Key facts about Tl₃Yb
• ML-estimated formation enthalpy: -0.33 eV/atom
Key facts about ZrS₀.₆Se₁.₄
• ML-estimated work function: 5.1 eV
Key facts about CoP0.96N0.04
• ML-estimated formation enthalpy: -0.53 eV/atom
Key facts about V2FeSe4 (C2/m)
• ML-estimated lattice thermal conductivity: 4.22 W/(m K)
Key facts about SrCoAsF
• ML-estimated polycrystalline bulk modulus: 67 GPa
Key facts about technetium tetrafluoride
• ML-estimated band gap: 2.2 electron volts
Key facts about Sr₂SbN₃
• ML-estimated formation enthalpy: -0.73 eV/atom
Key facts about Pr₂LiHO₃ (space group Immm)
• ML-estimated band gap: 3.7 electron volts
Key facts about CdGa4As4Se
• ML-estimated band gap: 1.4 electron volts
Key facts about Zn3Te8Pb3O27
• ML-estimated atomic volume Ω: 12.89 Å³/atom
Key facts about CsGeON
• ML-estimated Debye temperature Θ_D: 228 K
Key facts about SrSi₄ (I4/mmm)
• ML-estimated lattice parameter a: 5.72 ångströms